Machine-learning estimates, not calculations

Cmcm SnSe(010) on P63/mmc WS2(0001) / surrogate r2SCAN+rVV10 / work per unit area to separate the interface into two free surfaces 0.4 J m⁻²
mullite-type Bi2Al4O9(100)/cubic ErAuSn(110) / surrogate r2SCAN+rVV10 / work per unit area to separate the interface into two free surfaces 1.33 J m⁻²
cubic SrTl(100)/fcc Co(100) / surrogate r2SCAN+rVV10 / work per unit area to separate the interface into two free surfaces 2.25 J m⁻²
tetragonal TeO2(101)/rhombohedral AgScO2(01-12) / surrogate r2SCAN+rVV10 / work per unit area to separate the interface into two free surfaces 0.65 J m⁻²
cubic ScPt3(110)/cubic CoSi(110) / surrogate r2SCAN+rVV10 / work per unit area to separate the interface into two free surfaces 3.98 J m⁻²
tetragonal W5Si3(110)/cubic CsH(100) / surrogate r2SCAN+rVV10 (remark: this method failed a lab check: work of separation) / work per unit area to separate the interface into two free surfaces 1.11 J m⁻²
Im-3m Mo(111) on P-3m1 Sc2C(0001) / surrogate r2SCAN+rVV10 / work per unit area to separate the interface into two free surfaces 3.01 J m⁻²
rock-salt NaI(100)/cubic PbSe(100) / surrogate r2SCAN+rVV10 / work per unit area to separate the interface into two free surfaces 0.47 J m⁻²
tetragonal Mo5Ge3(101)/hexagonal Ti3Se4(10-10) / surrogate r2SCAN+rVV10 / work per unit area to separate the interface into two free surfaces 2.11 J m⁻²
δ-Ni2Si(101)/trigonal BaMg2As2(0001) / surrogate r2SCAN+rVV10 (remark: this method failed a lab check: work of separation) / work per unit area to separate the interface into two free surfaces 1.63 J m⁻²
orthorhombic CoB(210)/tetragonal CuInS2(110) / surrogate r2SCAN+rVV10 (remark: this method failed a lab check: work of separation) / work per unit area to separate the interface into two free surfaces 1.5 J m⁻²
TiSi2(111) (Fddd)/TaN(10-10) (P-6m2) / surrogate r2SCAN+rVV10 / work per unit area to separate the interface into two free surfaces 1.53 J m⁻²
cubic RhSi(110)/C15 YRh2(110) / surrogate r2SCAN+rVV10 / work per unit area to separate the interface into two free surfaces 3.79 J m⁻²
P63/mmc PtSb(10-10) on Pm-3m VTc(111) / surrogate r2SCAN+rVV10 / work per unit area to separate the interface into two free surfaces 3.14 J m⁻²
Ti(0001)/Pt-terminated PtCoO2(0001) (delafossite type) interface / surrogate r2SCAN+rVV10 (remark: this method has passed no lab check, and failed one on pairs that react) / reversible work per unit area to separate the interface into two free surfaces 7.88 J m⁻²
triclinic HfZrO4(001) [baddeleyite (001)]/scheelite CaWO4(001) / surrogate r2SCAN+rVV10 / work per unit area to separate the interface into two free surfaces 2.36 J m⁻²